# Approximate values from a learned model for possibly hypothetical materials (not first-principles results)

We ran ML-DFT-r2SCAN on Y4SiSe3 (space group Cmmm) and found that its solar energy absorption of an opaque layer is 57 %.
We ran ML-DFT-r2SCAN on Ni4LuB (space group P6/mmm) and found that its solar energy absorption of an opaque layer is 36 %.
When Ga3ZrHf2 (space group Pmm2) is calculated with ML-DFT-r2SCAN, the solar energy absorption of an opaque layer is 48 %.
We ran ML-DFT-r2SCAN on SnPt2Y (space group Cmcm) and found that its solar energy absorption of an opaque layer is 46 %.
We ran ML-r2SCAN+rVV10 on Sr2Pd4AuBi3 (space group P-4m2) and found that its solar energy absorption of an opaque layer is 42 %.
We ran ML-DFT-r2SCAN on MnAg2Au5 (space group I4/mmm) and found that its solar energy absorption of an opaque layer is 26 %.
When GaZnErY (space group F-43m) is calculated with ML-DFT-r2SCAN, the solar energy absorption of an opaque layer is 45 %.
When HfPtAg (space group P4/nmm) is calculated with ML-DFT-r2SCAN, the solar energy absorption of an opaque layer is 53 %.
When Au2AlRuLa6 (space group P63mc) is calculated with ML-DFT-r2SCAN, the solar energy absorption of an opaque layer is 39 %.
When AgNi2La2 (space group Cmmm) is calculated with ML-r2SCAN+rVV10, the solar energy absorption of an opaque layer is 41 %.
We ran ML-DFT-r2SCAN on Ni3Zn2TiSr2 (space group P-3m1) and found that its solar energy absorption of an opaque layer is 43 %.
When PdMg2 (space group I4/mmm) is calculated with ML-DFT-r2SCAN, the solar energy absorption of an opaque layer is 26 %.